Crystal  Symmetry  Case  Functional  Remark  Result
Pt3Cu2Ti3  Pmmm  -  ML-r2SCAN  -  least unscreened plasma energy over polarisations 2.71 eV
In7Ga6SbP14  R3  -  ML-r2SCAN  -  widest phonon gap 35 cm-1
Sn3GeCl8  R-3m  -  ML-r2SCAN+rVV10 shifted to the HSE06 gap  -  predicted onset above band gap 0.382 eV
LiGeBr3  Pna2_1  -  ML-r2SCAN+rVV10  -  elastic constant (C33) 25 GPa
Sc4Rh3Cu  P4/mmm  -  ML-r2SCAN  probably metallic, and in good metals electrons carry most of the heat  minimum lattice thermal conductivity 0.95 W/(m K)
Mn4Cu7Ge6  Im-3m  -  ML-r2SCAN  -  size of the spin polarisation at Fermi level 0.0 %
Er7Au3  P6_3mc  -  ML-r2SCAN  -  resistivity times mean free path along best axis 31.6 ×10⁻¹⁶ Ω m²
Ba2Cu3AgGa4  P-4m2  -  ML-r2SCAN  -  interband ε2 (0.5 eV) 68
Pb5Nb3O12Cl  P6_3/m  -  ML-r2SCAN  -  predicted least direct gap slope with log volume 3.38 eV
WAl  P213  -  ML-r2SCAN  -  interband ε2 (1 eV) 33.7
Pt4Ba3Sb4  Immm  -  ML-r2SCAN+rVV10  -  elastic constant (C33) 126 GPa
Sc8Ge3Te2SO2  R-3m  -  ML-r2SCAN  -  interband ε2 (5 eV) 7.56
Nb2NiPd3  P6_3/mmc  -  ML-r2SCAN  -  reflectance (650 nm) 64.0 %
ScCrMn2  Pbam  neutral Sc vacancy defect, Sc-rich  ML-r2SCAN  -  change of net moment 0.26 μB
CaGa2O(BO3)2  R-3c  -  ML-r2SCAN  -  widest phonon gap 276 cm-1
CoV3O9  P4/nmm  -  ML-r2SCAN+U  -  log moment slope with log volume 0.02